Surrogate-model predictions for known or invented materials (not simulated directly):

ML-r2SCAN with HSE06 band edges gives the Vac_S defect in Cu₃P₄S₃Br₃ in Pnma (remark: further charges may be stable) an ε(0/−) − Ev of 2.11 eV.

ML-r2SCAN with HSE06 band edges gives the Cu_Sr defect in Sr₂CuO₂I in R3̄m (remark: further charges may be stable) an ε(0/−) − Ev of 1.84 eV.

ML-r2SCAN with HSE06 band edges predicts that the Vac_P defect in CaSn₂P₂ in P6₃ (remark: further charges may be stable) has an ε(0/−) − Ev of 0.40 eV.

ML-DD-RSH-CAM predicts that the K_Ba defect in Ba₂Y₂Bi₃BrO₉ in P1 (remark: further charges may be stable) has an ε(0/−) − Ev of 1.09 eV.

ML-DD-RSH-CAM gives the Li_Sr defect in SrMgP₃O₂N₅ in P2₁/c (remark: further charges may be stable) an ε(0/−) − Ev of 1.40 eV.

ML-r2SCAN with HSE06 band edges predicts that the C_O defect in Ge(SeO₃)₂ in Pa3̄ (remark: further charges may be stable) has an ε(0/−) − Ev of 3.83 eV.

ML-HSE06 predicts that Se on Ba's site in Ba2BiSbO6 in R-3 (remark: further charges may be stable) has an ε(0/−) − Ev of 2.11 eV.

ML-r2SCAN with HSE06 band edges predicts that the Vac_O defect in ordered Hf₀.₅Zr₀.₅O₂ in P2₁ (remark: further charges may be stable) has an ε(0/−) − Ev of 4.92 eV.